YAgSn2O4 (P2/m)
functional: ML-r2SCAN
elastic constant (C66): 30.2 GPa

Zr2CuPt3 (Immm, orthorhombic)
functional: ML-r2SCAN
elastic constant (C66): 101.3 GPa

Fe5Ga2Ge (I4/mmm, tetragonal)
functional: ML-r2SCAN
elastic constant (C66): 74.3 GPa

aluminium oxyhydroxide (AlO(OH)) (Cmc2_1, orthorhombic)
functional: ML-r2SCAN
elastic constant (C66): 66.7 GPa

Sr2BiAlSe5 (Cmc21)
functional: ML-r²SCAN+rVV10
elastic constant (C66): 26.3 GPa

DyCu2Ge2 (I4/mmm, tetragonal)
functional: ML-r2SCAN
elastic constant (C66): 51.9 GPa

TeO2(SeO4) (P21/c)
functional: ML-r2SCAN
elastic constant (C66): 54.4 GPa

LiLa4CrO8 (C222_1, orthorhombic)
functional: ML-r²SCAN+U
elastic constant (C66): 62.1 GPa

Sc5Ga5Al2 (C2/m)
functional: ML-r2SCAN
elastic constant (C66): 68.7 GPa

TlI2 (I4_1/a, tetragonal)
functional: ML-r²SCAN+rVV10
elastic constant (C66): 5.8 GPa

Hf5MgSc2Si2Sn (P4_2/mnm, tetragonal)
functional: ML-r2SCAN
elastic constant (C66): 74.2 GPa

HfTiSi4 (Amm2, orthorhombic)
functional: ML-r2SCAN
elastic constant (C66): 144.4 GPa

MgPt6Al (P4/mmm, tetragonal)
functional: ML-r2SCAN
elastic constant (C66): 113.8 GPa

AgAl5S6 (C2/m, monoclinic)
functional: ML-r2SCAN
elastic constant (C66): 38.4 GPa

SrCaPdSi3 (Fmmm, orthorhombic)
functional: ML-r2SCAN
elastic constant (C66): 33.2 GPa

HfTi4Mo5 (P4/mmm)
functional: ML-r2SCAN
elastic constant (C66): 21.6 GPa

LiSrBO3 (P2_1/c, monoclinic)
functional: ML-r2SCAN
elastic constant (C66): 41.9 GPa

YMg8Al4 (I4/mmm, tetragonal)
functional: ML-r2SCAN
elastic constant (C66): 33.5 GPa

V8Nb (I4/mmm, tetragonal)
functional: ML-r2SCAN
elastic constant (C66): 25.8 GPa

RbYSiS4 (P2_12_12_1, orthorhombic)
functional: ML-r²SCAN+rVV10
elastic constant (C66): 18.0 GPa

Ti5Ru6Pd (Immm, orthorhombic)
functional: ML-r2SCAN
elastic constant (C66): 99.8 GPa

Y2Te2S (Immm, orthorhombic)
functional: ML-r²SCAN+rVV10
elastic constant (C66): 31.6 GPa

SbSe2 (C2/m, monoclinic)
functional: ML-r²SCAN+rVV10
elastic constant (C66): 17.3 GPa

Sc3MgIr4 (P4/mmm)
functional: ML-r2SCAN
elastic constant (C66): 84.5 GPa